Surrogate-model predictions

Within ML-HSE06, a complex of a Br-for-Si substitution and an O-for-Si substitution in 4H-CSi [P63mc] is found to have a binding energy (positive if they attract) (Fermi level at mid-gap) of 1.31 eV.